Machine-learning estimates, not calculations

We ran ML-predicted r2SCAN+rVV10 on the FeB(210)/cubic CsPbBr3(110) interface (remark: this method failed a lab check: work of separation) and found that its work of separation W_sep is 0.52 J m⁻².